Estimates, from a fitted model

# ML-estimated band gap E_g [electron volts]; ML-estimated melting point [K]; ML-estimated enthalpy of formation [eV/atom]; ML-estimated thermal conductivity [W/(cm K)]
Hg0.94Zn0.06In2Se4 = 1.4 1153 -0.55 0.0125
SmZr2AsO8 = 5.1 1997 -3.20 0.0359
lutetium oxyfluoride = 7.2 2412 -4.18 0.057
Ba2.97Sr0.03Ta2Se9 = 1.6 1459 -1.45 0.0054
Be3Ag3SbP2 = 0.78 1217 -0.13 0.0287
HfS1.18Se0.82 = 1.6 1698 -1.67 0.061
Li2Al2GeS6 = 3.8 1150 -1.18 0.0273
C2/c Be0.18Ca2.82H4Mo2O11 = 4.1 1114 -2.22 0.0212